All results below come from a machine-learned surrogate that estimates what the named method would give; none is a calculation or measurement. Some random noise has been added.

System: an interface holding 6.2e14 atoms/cm² of H between silver (111) and tantalum(V) nitride (011) (remark: this method failed its lab check); functional: ML-r2SCAN+rVV10; relaxed adhesion energy (work per area to split the interface, minimized over which surface keeps the impurity): about 0.62 J/m2.
In the ML-r2SCAN+rVV10 description of an overlayer of bismuth (0001) on nickel monosilicide (111) with B at a coverage of 2.00 ML at the buried interface (remark: this method has passed no lab check, and failed one on pairs that react), the relaxed work of separation (impurity left on the energetically preferred surface) is 0.6 J/m2.
ML-HSE06 puts the E_bind (positive = bound) for neutral pair from neutral constituents for the Sᵢ–Be(Ti) complex in anatase (TiO₂) at 2.64 eV.
The ML-HSE06 number for the binding energy for neutral defects (energy cost of separating the pair) of Pt on Ga's site next to interstitial C in zinc-blende GaP (F-43m) is 1.47 eV.
If ML-r2SCAN is used for the titanium nitride (001)-on-tungsten monoboride (112) interface carrying S at a coverage of 0.44 ML (remark: not checked against measurements), the resulting relaxed separation work (lower of the values for leaving the impurity on the film or on the substrate) is about 0.70 J/m2.
With ML-r2SCAN+rVV10, the relaxed adhesion energy (work per area to split the interface, minimized over which surface keeps the impurity) for hafnium carbide (001) coated with cadmium (0001), with 9.3 N atoms per square nanometre at the boundary (remark: this method has passed no lab check, and failed one on pairs that react) is 0.79 J/m2.
This section concerns an extra Cl atom between lattice sites at the interface of germanium (100) with an overlayer of molybdenum disilicide (remark: an idealized interface), whose interface segregation energy (referenced to the dopant inside the semiconductor, negative if the best interface site attracts it) in ML-r2SCAN is -3.1 eV.
Q: What is the ML-r2SCAN dopant segregation energy for the yttrium dihydride/silicon (100) heterointerface hosting the Ni interstitial (remark: an idealized interface)? A: -1.0 eV.
For one Ta atom in an interstitial position added to a vacancy with one Be on neighbouring lattice sites in diamond cubic Si, the interstitial trapping energy (energy before capture minus energy after, neutral charge states throughout) expected from ML-HSE06 is 3.65 eV.
The ML-HSE06 number for the neutral-interstitial binding energy of an interstitial Mo atom attached to a single CV defect in diamond-cubic Ge (Fd-3m) is 4.51 eV.
In the case of the (Pd_i + Pd_i) complex in zinc blende Si0.5Ge0.5 (F-43m, No. 216, chemically ordered alloy), the complex binding energy (neutral defects, positive if bound) from ML-HSE06 is about 0.6 eV.
The table lists the ML-r2SCAN segregation energy per atom (most stable interface position minus a position inside the semiconductor) for Te on the Si sublattice where a-SiO₂ meets SiGe₃ (001) (remark: an idealized interface; a learned potential made the glass) as -1.01 eV.
